Surrogate-model predictions

Calculations on a complex of Cl substituting for Se and substitutional Sr on the W sublattice in bulk 2H-WSe2 with surrogate HSE06 (remark: shallow levels aren't counted) yield a position of the +1/0 level above the VBM of 0.18 eV.
With ML-estimated HSE06, we obtain for a complex of substitutional Ge on the C site and a single C vacancy at nearest-neighbour separation in diamond a charge-neutral pair binding energy of 6.32 eV.
With surrogate HSE06, we obtain for Cl occupying one O site with interstitial Li as its nearest neighbour in β-Ga2O3 a binding energy at E_F = mid-gap of -0.35 eV.
With ML-estimated HSE, we obtain for Sc replacing Hf adjacent to interstitial vanadium in monoclinic hafnium oxide a binding energy Eb (Sc_Hf^{-1} + vanadium_i^{+2} → (Sc_Hf-vanadium_i)^{+1}, isolated defects minus complex) of 0.85 eV.
With ML-predicted HSE06, we obtain for the As_O-V_Al complex in θ-Al2O3 a stabilization energy of the pair in As_O(-1) + v_Al(-3) → As_O–v_Al(-4) of -0.47 eV.
Calculations on interstitial Be next to interstitial Fe in wurtzite AlN in P63mc with ML-HSE06 (remark: shallow levels aren't counted) yield a (+4/+3) level measured from the valence band maximum of 0.49 eV.
Calculations on a complex of Ga substituting for Y and a single Si atom replacing Y at nearest-neighbour separation in cubic Y2O3 with ML-predicted HSE06 (remark: shallow levels aren't counted) yield a thermodynamic -1/-2 level above the valence band of 5.1 eV.
With surrogate HSE06, we obtain for an extra Be atom between lattice sites as a nearest neighbour of an interstitial Cr atom in diamond cubic Si a neutral complex dissociation energy of 0.85 eV.
Calculations on a complex of gallium on the silicon site and an yttrium atom occupying a zirconium site in zircon-type ZrSiO4 with estimated HSE06 (remark: shallow levels aren't counted) yield a ε(0/-1) − E_V of 0.59 eV.
With surrogate HSE06, we obtain for Co migration by the interstitial mechanism in CaF2 in Fm-3m (fluorite-type, charge 0) a migration enthalpy of 1.05 eV.
Calculations on mobile interstitial Sr in the +2 charge state in 4H-SiC with ML-predicted r2SCAN yield a hopping barrier for long-range diffusion of 2.34 eV.
With estimated HSE06, we obtain for Mg on Ga's site next to S on O's site in crystalline InGaZnO4, with Ga and Zn ordered in rows (remark: shallow levels aren't counted) a E(+1/-1) − E_VBM of 1.61 eV.